Predictions of a model fitted to DFT for possibly hypothetical materials (not simulated directly)

Rb2PbCr2O8 [#166] / ML-DFT-r2SCAN / bulk modulus K 45 GPa
U3TiSb5 [#193] / ML-r2SCAN+rVV10 / bulk modulus K 77 GPa